Surrogate-model predictions

Q: What does estimated DFT-HSE06 give for the Ni_Sn-Li_Sn associate in tetragonal rutile SnO2?
A: The association energy for Li_Sn (q = +1) + Ni_Sn (q = 0) -> (Li_Sn-Ni_Sn) (q = +1) (energy released on pairing) is 1.26 eV.

Q: What does estimated DFT-r2SCAN give for Si migration by the vacancy mechanism in CdTe (F-43m) (zinc-blende, on Te's site, paired with a vacancy of Te, charge +2)?
A: The migration barrier is 1.06 eV.

Q: What does ML-DFT-HSE06 give for the Sc_Zr-Fe_Zr associate in monoclinic ZrO2 (remark: shallow levels aren't counted)?
A: The transition level ε(3−/2−) measured from the VBM is 3.55 eV.

Q: What does estimated DFT-HSE06 give for the Sb_C-O_C associate in C (Fd-3m, cubic)?
A: The association energy for O_C (q = +1) + Sb_C (q = +1) -> (O_C-Sb_C) (q = +2) (energy released on pairing) is 0.95 eV.